Task: estimate the ML-r2SCAN+rVV10 with HSE06 band edges result for Zr(0001) in contact with Li2O(110) (antifluorite structure).
Answer: φ_Bn 2.45 eV

Task: estimate the ML-r2SCAN+rVV10 with HSE06 band edges result for Fe(110) in contact with Si2N2O(110) (sinoite structure).
Answer: φ_Bn 3.89 eV

Task: estimate the ML-r2SCAN+rVV10 with HSE06 band edges result for Sb(0001) in contact with Ca-ended CaZrO3(010) (orthorhombic perovskite structure).
Answer: φ_Bn 3.28 eV

Q: What does ML-r2SCAN+rVV10 with HSE06 band edges give for Cd(0001) in contact with ZrSiO4(101) (zircon structure)?
A: The φ_Bn is 2.61 eV.

Q: What does ML-r2SCAN+rVV10 with HSE06 band edges give for Pd(001) in contact with KBr(001) (rock salt structure)?
A: The φ_Bn is 2.27 eV.

Task: estimate the ML-r2SCAN+rVV10 with HSE06 band edges result for Cu3Au(111) in contact with ZnWO4(010) (wolframite structure).
Answer: φ_Bn 0.77 eV

Q: What does ML-r2SCAN+rVV10 with HSE06 band edges give for TiAl(101) on HfSiO4(100) (zircon structure)?
A: The φ_Bn is 2.28 eV.

Task: estimate the ML-r2SCAN+rVV10 with HSE06 band edges result for Ta(110) in contact with ZnAl2O4(001) (spinel structure).
Answer: φ_Bn 1.91 eV